Surrogate-model predictions

Q: What does ML-estimated HSE06 hybrid DFT give for a defect pair of a Si-on-C antisite and Ag substituting for C in zinc blende silicon carbide?
A: The complex binding energy for (Ag<sub>C</sub>-Si<sub>C</sub>)<sup>0</sup> formed from Ag<sub>C</sub><sup>0</sup> + Si<sub>C</sub><sup>0</sup> (isolated defects minus complex) is 0.76 eV.

Task: estimate the ML-HSE06 hybrid DFT result for P on Hf's site next to Y on Hf's site in monoclinic HfO2 (space group P21/c).
Answer: complex binding energy for neutral defects (isolated defects minus complex) 4.37 eV

Task: estimate the ML-estimated HSE06 hybrid DFT result for a defect pair of a Be interstitial and Hf substituting for Ga in gallium(III) nitride.
Answer: complex binding energy for (Hf<sub>Ga</sub>-Be<sub>i</sub>)<sup>3+</sup> formed from Hf<sub>Ga</sub><sup>+</sup> + Be<sub>i</sub><sup>2+</sup> (isolated defects minus complex) -0.89 eV